Predictions of a model fitted to DFT for materials that may not exist:

- BaF8Yb2 (No. 12): ML-r²SCAN shifted to the HSE06 gap refractive index in the long-wavelength limit 1.49
- H2INaS (No. 51): ML-r²SCAN+rVV10 shifted to the HSE06 gap refractive index in the long-wavelength limit 1.8
- GdIn13Se21 (No. 146): ML-r²SCAN+rVV10 shifted to the HSE06 gap refractive index in the long-wavelength limit 2.9
- LuMo(PO4)3 (C2/c): ML-r²SCAN shifted to the HSE06 gap refractive index in the long-wavelength limit 1.8
- CsTlPdI6 (P312): ML-r²SCAN+rVV10 shifted to the HSE06 gap refractive index in the long-wavelength limit 2.3
- BaCCaCl2N2 (No. 8): ML-r²SCAN shifted to the HSE06 gap refractive index in the long-wavelength limit 1.8
- BiSnF5 (P21/c): ML-r²SCAN+rVV10 shifted to the HSE06 gap refractive index in the long-wavelength limit 1.8
- F8H6Sr (No. 190): ML-r²SCAN shifted to the HSE06 gap refractive index in the long-wavelength limit 1.37
- C6H5Cu2P5 (No. 14): ML-r²SCAN+rVV10 shifted to the HSE06 gap refractive index in the long-wavelength limit 2.5
- F6MoNaV (No. 74): ML-r²SCAN+U shifted to the HSE06 gap refractive index in the long-wavelength limit 1.52
- Al2As4Ca3 (No. 58): ML-r²SCAN+rVV10 shifted to the HSE06 gap refractive index in the long-wavelength limit 2.9
- Ag2HgS4Sn (No. 82): ML-r²SCAN shifted to the HSE06 gap refractive index in the long-wavelength limit 2.7
- F2Na2S8SiU2 (No. 141): ML-r²SCAN shifted to the HSE06 gap+SOC refractive index in the long-wavelength limit 2.3
- CsHgS3Sn (No. 12): ML-r²SCAN+rVV10 shifted to the HSE06 gap refractive index in the long-wavelength limit 2.3
- NaTeO2F (P21/m): ML-r²SCAN+rVV10 shifted to the HSE06 gap refractive index in the long-wavelength limit 1.8
- N6Sm2Ti3 (No. 12): ML-r²SCAN shifted to the HSE06 gap refractive index in the long-wavelength limit 3.2
- RbVF6 (R-3m): ML-r²SCAN shifted to the HSE06 gap refractive index in the long-wavelength limit 1.6
- F8N2Pd (No. 12): ML-r²SCAN+rVV10 shifted to the HSE06 gap refractive index in the long-wavelength limit 1.7
- Ca3Mg3Te2O12 (P-3): ML-r²SCAN shifted to the HSE06 gap refractive index in the long-wavelength limit 1.8
- BGaS2 (P63/mmc): ML-r²SCAN shifted to the HSE06 gap refractive index in the long-wavelength limit 2.5
- F4Nb4O12PbSn3 (No. 13): ML-r²SCAN+rVV10 shifted to the HSE06 gap refractive index in the long-wavelength limit 2.2
- Ga4In6Te25 (No. 83): ML-r²SCAN+rVV10 shifted to the HSE06 gap refractive index in the long-wavelength limit 3.6
- CsNa3Np2Sn2F16 (P1): ML-r²SCAN shifted to the HSE06 gap refractive index in the long-wavelength limit 1.56
- Bi2Fr3GdO6 (No. 164): ML-r²SCAN+rVV10 shifted to the HSE06 gap refractive index in the long-wavelength limit 2.0
- As2CsO16P4Rb (No. 11): ML-r²SCAN shifted to the HSE06 gap refractive index in the long-wavelength limit 1.59
- ClF2Pu (No. 63): ML-r²SCAN+U shifted to the HSE06 gap refractive index in the long-wavelength limit 1.8
- Cl5CsK2Rb2 (No. 8): ML-r²SCAN+rVV10 shifted to the HSE06 gap refractive index in the long-wavelength limit 1.55
- C12H7Cl2N (No. 4): ML-r²SCAN+rVV10 shifted to the HSE06 gap refractive index in the long-wavelength limit 1.9
- AlF21HfSi2V2 (No. 71): ML-r²SCAN+U shifted to the HSE06 gap refractive index in the long-wavelength limit 1.42
- As3NbO12Ti (No. 161): ML-r²SCAN shifted to the HSE06 gap refractive index in the long-wavelength limit 1.8
- Li2W(AsO4)2 (P21/c): ML-r²SCAN+U shifted to the HSE06 gap refractive index in the long-wavelength limit 1.9
- KTe2Y (No. 166): ML-r²SCAN shifted to the HSE06 gap+SOC refractive index in the long-wavelength limit 2.4